Surrogate-model predictions for possibly hypothetical materials (not first-principles results).

formula; space group; system; method; remark; charge-state transition level (-/0) referenced to the VBM [eV]
TlHF2; I4/mcm; F self-interstitial; ML-hybrid DFT (HSE06); further charges may be stable; 0.78
Cu2InBSe4; I-4; Mg incorporated on the In sublattice; ML-r2SCAN with HSE06 band edges; further charges may be stable; 0.04
Ca2SnO4; Pbam; vanadium incorporated on the Sn sublattice; ML-r2SCAN with HSE06 band edges; further charges may be stable; 3.75
Ba3AlF9; Pnma; Sr incorporated on the Al sublattice; ML-r2SCAN with HSE06 band edges; further charges may be stable; 2.43
GaN; P4_2/mnm; Ti incorporated on the Ga sublattice; ML-hybrid DFT (HSE06); further charges may be stable; 3.68
CuHgAuSiS4; I-4; Si vacancy; ML-r2SCAN+rVV10 with HSE06 band edges; further charges may be stable; 0.80
α-Li3BO3; -; Co incorporated on the Li sublattice; ML-r2SCAN with HSE06 band edges; further charges may be stable; 5.76
Ca3B2S6; C2/c; B antisite on the S site; ML-hybrid DFT (HSE06); further charges may be stable; 2.44
Zn3Se2S; Cc; Li on Zn's site; ML-r2SCAN with HSE06 band edges; further charges may be stable; 0.12
BaMg2Bi2; P-3m1; O incorporated on the Bi sublattice; ML-hybrid DFT (HSE06); further charges may be stable; 0.99
Al3In16As9P10; C2; P on In's site; ML-r2SCAN with HSE06 band edges; further charges may be stable; 1.46
Si3N4; P31c; Si antisite on the N site; ML-hybrid DFT (HSE06); further charges may be stable; 4.38